Values estimated by a neural network for materials that may not exist (not calculations)

With ML-r2SCAN meta-GGA, we obtain for ZrIrPtAu (Pmmm) a modulus of elasticity in shear of 103 GPa.
Calculations on MnAg3Sn3F11 (P-3m1) with ML-r²SCAN+rVV10 yield a modulus of elasticity in shear of 10.9 GPa.